# Machine-learning estimates for known or invented materials

crystal & symmetry & functional & color coordinate L* \\
\hline
Al$_2$MnTi & No. 63 & ML-r2SCAN & 78 \\
Mo$_2$Cr$_3$CaN$_6$ & No. 166 & ML-r2SCAN & 72 \\